At the ML-DFT-r2SCAN level, the (021) surface of VOsB in Cmcm shows a vacuum work function of 4.56 eV.
According to ML-r2SCAN+rVV10, the interface between Pd (001) and rock salt-type NbC (110) (remark: this method failed a lab check) has a work of separation of 4.31 J m⁻².
According to ML-r2SCAN+U, Bi2Cd2MgO8 in C2/m, #12 has an estimated energy band gap of 0.55 eV.
According to ML-r2SCAN+rVV10, a-As80Sb6Te14 (remark: a learned potential made the glass) has a density (d) of 5.12 g/cm³.
According to ML-r2SCAN+rVV10 with HSE06 band edges, the Rh (111)/1L WSSe (Se side down) contact (remark: this method failed a lab check) has an n-type Schottky barrier height of 1.14 eV.
At the ML-DFT-r2SCAN level, Ba28Pd11Sn12Sr2 in Pmmn, #59 shows a plasma frequency of 0.89 eV.
At the ML-DFT-r2SCAN level, C3OSi2Ti2 in Amm2, #38 shows an estimated energy band gap of 0.00 eV.
According to ML-DFT-r2SCAN, LiGaSi7P2 in P21/m (temperature: 300) has a r2SCAN-BTE orientationally averaged lattice thermal conductivity at 300 K in the isotopically pure limit of 7.3 W m-1 K-1.
According to ML-r2SCAN+rVV10, bilayer IrSe (remark: this method failed a lab check) has a work of separation of 0.503 J m⁻².
According to ML-DFT-r2SCAN, amorphous 78.8MgO·18.8Al2O3·2.4Y2O3 (remark: a learned potential made the glass) has an estimated energy gap including band tails of 3.58 eV.
According to ML-r2SCAN+rVV10, KGaSe2 in C2/c (remark: without LO-TO splitting) has a maximum zone-center phonon frequency (no LO-TO splitting) of 280 cm⁻¹.
According to ML-r2SCAN+rVV10 with HSE06 band edges, a RbCl (100)/Cu2S (100) heterostructure has a barrier height for holes going from RbCl to Cu2S of -2.65 eV.